Surrogate-model predictions

Formula	Space group	Functional	Remark	Result
NiPt₂Zn₃	Pca2₁	ML-r2SCAN meta-GGA	without LO-TO splitting	highest Γ-point phonon frequency 244 cm^-1
Er₂Pt on a SiGe(100) substrate	-	ML-r²SCAN with HSE06 band edges	this method failed a lab check; 4f levels left out	φ_Bn 0.32 eV